Estimates, from a fitted model

Columns: ML-estimated bulk modulus [GPa]; ML-estimated Young's modulus [GPa]; ML-estimated shear modulus G [GPa]
W₄Mn₃ | 260 302 118
CeTeBr (P4/nmm) | 44 57 22.1
fcc HRu | 260 290 112
Gd₀.₈₅Y₀.₁₅Pd₃B₀.₄₄ | 150 133 49.6
Al0.1Eu1.9Se3 | 62 63 24.8
SrSc₄S₇ | 76 99 39.5
MnSe₉ | 19 28.7 11.1
Ti4Ru2O | 230 224 85
Nb3N | 230 267 99
V₂Cd (I4/mmm) | 130 153 60
MgH | 43 65 26.9
LaFe₄Pb₁₂ | 58 61 22.6
Na₂Ca₄Si₈O₂₁ | 80 105 42.3
InRh₇ | 230 295 115
CoV | 200 187 71
Na₆Gd₂SnS₈ | 38 47.4 19.3